Estimated by a model fitted to DFT

Tl(10-10)/Mn2Au(001) interface by ML-r2SCAN+rVV10 -> work of separation (WoS) 1.79 J/m^2
Au(001) on LiF(001) (rock salt structure) by ML-r2SCAN+rVV10 (remark: this method failed a lab check: a work of adhesion's change between two substrates) -> interfacial cleavage energy 0.46 J/m^2
Ca(001) on an O-terminated PdCoO2(0001) (delafossite type) substrate by ML-r2SCAN+rVV10 (remark: this method has passed no lab check, and failed one on pairs that react) -> interfacial cleavage energy 4.91 J/m^2
Pd2Si(11-21)/La4Ti3O12(01-12) interface by ML-r2SCAN+rVV10 (remark: this method failed a lab check: work of separation) -> work of separation (WoS) 1.35 J/m^2